Task: estimate the ML-r²SCAN result for RbAlTe2 in #15 (remark: without LO-TO splitting).
Answer: top zone-centre optical mode 363 cm^-1

Q: What does ML-r²SCAN+rVV10 give for C10H15As5Cu2CoBr2 in #8?
A: The electron effective mass m* is 5.8 m₀.

Q: What does ML-r²SCAN+rVV10 give for the (0001) surface of Y7GeTe3As3 in R32?
A: The surface energy γ is 1.21 J/m2.

Task: estimate the ML-HSE result for In4SnO8 in #12.
Answer: formation energy from the elements -1.60 eV per atom

Q: What does ML-r²SCAN+rVV10 give for FrNaCdS2 in #119?
A: The formation energy from the elements is -1.17 eV per atom.

Task: estimate the ML-r²SCAN with hybrid band edges result for the a-Dy0.8Ga0.2O1.5/GaN heterojunction (remark: a learned potential made the glass; this method failed a lab check; 4f levels left out).
Answer: conduction band discontinuity (Dy0.8Ga0.2O1.5 relative to GaN) 1.19 eV

Task: estimate the ML-r²SCAN with HSE06 band edges result for Si on Ga's site in GaAlP2 in R3m (remark: further charges may be stable).
Answer: (+1/0) donor level above the valence band 2.21 eV

Q: What does ML-r²SCAN and HSE06 give for LaNF2 in #71?
A: The electronic contribution to the dielectric constant is 2.54.

Q: What does an ML model of the study of a defect (r²SCAN, against HSE06's band edges) give for the Ga(Si) defect in Zn2Si2SbAs3 in #5 (remark: further charges may be stable)?
A: The defect formation enthalpy at mid-gap EF under the growth conditions most favourable to the defect is -0.16 eV.

Q: What does ML-r²SCAN+rVV10 with HSE06 band edges give for P2/c ScNbO4(010) on Fm-3m SrSe(100)?
A: The valence band offset Ev(ScNbO4) − Ev(SrSe) is -2.77 eV.

Q: What does ML-r²SCAN give for Ni and Ge on each other's sites in KNi2Ge2 in I4/mmm (charge: 0)?
A: The energy required to interchange two atoms on nearby lattice sites is 1.94 eV.

Q: What does ML-r²SCAN+rVV10 give for the Ti2CCl2/ML WSSe (S side down) junction?
A: The unrelaxed separation energy per unit area is 0.29 J/m2.